Approximate values: calculated results with some random noise added.

Property: E(solute at interface) − E(solute in bulk InP); system: antimony substituted for arsenic or phosphorus at the interface between In<sub>0.5</sub>Al<sub>0.5</sub>As and the InP(001) substrate (1.43×10¹⁴ per cm²); approximate HSE value: -0.01 eV.
System: the titanium–chlorine complex (TiGa–ClO) in β-Ga<sub>2</sub>O<sub>3</sub> (C2/m); functional: approximate HSE; E<sub>b</sub> for neutral pair from neutral constituents (> 0 is attractive): -0.28 eV.
The ideal work of separation (W<sub>sep</sub>) obtained with approximate r2SCAN+rVV10 for P63/mmc La(0001) on P-6m2 NbN(10-11) is about 2.6 J/m2.
Note on Si in place of Ge at the interface of GaAs on Ge(110) (1.46×10¹⁴ per cm²): impurity energy at the interface relative to the Ge interior with approximate HSE is about -0.08 eV.
The approximate r²SCAN value of the trap level E<sub>t</sub> − E<sub>v</sub> (+1/-1) for Ti on Si's site next to interstitial F in 4H-SiC (P63mc) is 1.17 eV.
As for the germanium–gallium complex (GeZr–GaZr) in m-ZrO<sub>2</sub>, the lowest obtained energy ΔE<sub>min</sub> at 4.56 Å defect spacing and charge -1, measured from the closest-pair configuration with approximate r²SCAN comes out at 0.4 eV.
Note on Ge on Zr's site next to interstitial F in monoclinic ZrO2 (P21/c) (remark: Ge_Zr–F_i can rearrange into a lower defect): trap level E<sub>t</sub> − E<sub>v</sub> (0/-1) with approximate r²SCAN is about 0.9 eV.
The value we adopt for the approximate r²SCAN E(solute at interface) − E(solute in bulk In<sub>0.5</sub>Ga<sub>0.5</sub>As) of Cd in place of Ga or In at the interface of In0.5Ga0.5As on InP(001) (0.72×10¹⁴ per cm²) is about 0.0 eV.
Result for P-6m2 NbN(10-10) on R-3m KSmS2(10-14) (remark: this method failed a lab check: work of separation), approximate r2SCAN+rVV10 level, ideal work of separation (W<sub>sep</sub>): 0.9 J/m2.
The entry for the chlorine–carbon complex (ClS–CS) in molybdenite (MoS<sub>2</sub>) (P6<sub>3</sub>/mmc) records the approximate r²SCAN lowest obtained energy ΔE<sub>min</sub> at 4.44 Å defect spacing and charge -1, measured from the closest-pair configuration as about 0.3 eV.
The approximate r²SCAN value of the E(solute at interface) − E(solute in bulk Si<sub>0.75</sub>Ge<sub>0.25</sub>) for the Si<sub>0.75</sub>Ge<sub>0.25</sub>/Si(110) heterojunction with Se on an interfacial Ge or Si site (1.19×10¹⁴ per cm²) (remark: the alloy is an ordered stand-in) is about -0.01 eV.
What does approximate HSE give for the trap level E<sub>t</sub> − E<sub>v</sub> (+4/+3) of N on O's site next to a vacancy of O in monoclinic HfO2 (P21/c)? about 1.2 eV.
